Calculated results with some random noise added

monoclinic ZrO2, tantalum substituting for zirconium paired with the zirconium vacancy / approximate HSE06 (remark: the host may rearrange around Ta_Zr–v_Zr(0)) / thermodynamic charge transition level (0/-3) from the valence band: 2.15 eV
SnO, F interstitial with charge -1, tetragonal / approximate HSE06 / activation energy for migration (within the (0 0 1) plane): 0.01 eV
monoclinic Ga2O3, C_O-C_O pair / approximate HSE06 / location of ε(-1/-2) above the valence band edge: 3.46 eV
wurtzite ZnO, Al replacing a Zn atom paired with a missing Zn atom / approximate HSE06 / binding energy (positive if they attract) (Al_Zn(+1) + v_Zn(0) → Al_Zn–v_Zn(+1)): -0.11 eV
ZnTe in F-43m, V_Zn defect immediately neighbouring a single N atom replacing Te / approximate HSE06 (remark: N_Te–v_Zn can rearrange into a lower defect) / equilibrium binding energy at the conduction band's bottom: -1.43 eV
alpha-Al2O3 in R-3c, substitutional N on the O site adjacent to N at a site normally held by O / approximate HSE06 / CBM-referenced depth of ε(-1/-2): 4.79 eV
2H-WS2, single O atom replacing S next to a single W vacancy / approximate HSE06 / 0/-1 charge-state transition energy above the VBM: 0.3 eV
bixbyite Sc2O3, Ca atom at an interstitial site, q = +2 / approximate r2SCAN / rate-limiting migration barrier (in all three dimensions): 2.3 eV
bulk hexagonal BN, C_N-V_N complex / approximate HSE06 (remark: C_N–v_N(-1) has rearranged away from the named sites) / binding energy when E_F lies at the conduction band's bottom: -0.59 eV
CaF2 in Fm-3m, La substituting for Ca next to O at a site normally held by F / approximate HSE06 / binding energy, neutral complex from neutral partners: 5.44 eV
hexagonal GeO2, Y replacing a Ge atom / approximate HSE06 (remark: Y_Ge can rearrange into a lower defect; the host may rearrange around Y_Ge(+1)) / energy of the +1/0 transition above the valence band top: 1.63 eV
zinc-blende GaAs, In at a site normally held by Ga as a nearest neighbour of Be at a site normally held by Ga / approximate HSE06 / neutral-state association energy: 0.36 eV
monoclinic HfO2, Au interstitial with charge -1 / approximate r2SCAN (remark: The r2SCAN search in 96 sites also met a path whose top is at only about 1.6 eV) / migration barrier (within the (1 0 0) plane): 2.28 eV
wurtzite GaN in P63mc, complex of an In_Ga substitution and interstitial F / approximate HSE06 (remark: In_Ga–F_i can rearrange into a lower defect; F_i can rearrange into a lower defect) / binding energy associated with In_Ga(0) + F_i(-1) → In_Ga–F_i(-1): 0.43 eV
wurtzite AlN in P63mc, Zn on Al's site next to a vacancy of N / approximate HSE06 / pair binding energy at total charge 0: 1.56 eV
rhombohedral LaAlO3 in R-3c, Mg on Al's site next to N on O's site / approximate HSE06 / complex binding energy with E_F at mid-gap: -0.4 eV
rutile SnO2 in P42/mnm, N on the O site next to a Ta_Sn substitution / approximate HSE06 / reaction energy gain for N_O(0) + Ta_Sn(+1) → N_O–Ta_Sn(+1): -0.41 eV
α-quartz SiO2, C on the O site paired with a Hf_Si substitution / approximate HSE06 (remark: C_O–Hf_Si(-2) has rearranged away from the named sites) / defect-pair binding energy for C_O(-2) + Hf_Si(0) → C_O–Hf_Si(-2): 1.33 eV
bixbyite In2O3, W on In's site next to a vacancy of In / approximate HSE06 (remark: the host may rearrange around W_In–v_In(+3)) / transition level above valence band (+3/0): 1.02 eV
rock-salt MgO, Sc at a Mg site beside Li replacing a Mg atom / approximate HSE06 / association energy for Li_Mg(0) + Sc_Mg(+1) → Li_Mg–Sc_Mg(+1): -0.11 eV
CuAu-I ordered InGaAs2 in P-4m2, S_As-Zn_Ga complex, an ordered alloy / approximate HSE06 / binding energy (positive if they attract) (S_As(+1) + Zn_Ga(-1) → S_As–Zn_Ga(0)): 0.7 eV
BeO in P63mc, mobile interstitial Cu in the 0 charge state, wurtzite, unpaired electrons: 1 / approximate HSE06 / activation energy for migration (within the (0 0 1) plane): 0.82 eV
β-Si3N4, complex of an oxygen atom occupying a nitrogen site and the nitrogen vacancy / approximate HSE06 / transition level above valence band (0/-1): 4.25 eV
zinc-blende CdTe in F-43m, first-neighbour pair formed by the Cd monovacancy and Br substituting for Te / approximate HSE06 / binding energy, neutral complex from neutral partners: 1.16 eV
4H-SiC, nearest-neighbor pair of a missing C atom and P replacing a Si atom / approximate HSE06 / energy lowering upon pairing, P_Si(+1) + v_C(-1) → P_Si–v_C(0): 2.13 eV
diamond, S in place of one C atom next to a C_i interstitial / approximate HSE06 (remark: the host may rearrange around S_C–C_i(0); the host may rearrange around S_C–C_i(-1)) / transition level for 0/-1 relative to the VBM: 4.21 eV
HfSiO4 in I41/amd, B on Si's site next to N on O's site / approximate HSE06 (remark: B_Si–N_O(+1) has rearranged away from the named sites) / charge-conserving binding energy for B_Si(0) + N_O(+1) → B_Si–N_O(+1): 2.6 eV
C-type Y2O3, 1NN complex of N occupying one O site with a vacancy left by a missing Y atom / approximate HSE06 / binding energy associated with N_O(+4) + v_Y(0) → N_O–v_Y(+4): 4.66 eV
WSe2, Mo interstitial with charge +2, bulk 2H, unpaired electrons: 4 / approximate r2SCAN (remark: r2SCAN's barrier changed by -0.13 eV from the smaller supercell to the larger, so it may not be converged in the cell's size) / rate-limiting migration barrier (within the (0 0 1) plane): 1.13 eV
ZnSe in F-43m, interstitial B carrying total charge +3, zinc-blende / approximate r2SCAN / rate-limiting migration barrier (in all three dimensions): 1.19 eV
fcc Ni, Mo_Ni + V_Ni complex / approximate r2SCAN / hopping barrier for long-range diffusion (in all three dimensions): 1.07 eV
zinc-blende SiGe in F-43m, P on Si's site next to interstitial O, an ordered alloy / approximate HSE06 (remark: P_Si–O_i(+1) can rearrange into a lower defect; P_Si(+1) can rearrange into a lower defect) / binding energy (positive if they attract) (between neutral defects): 0.2 eV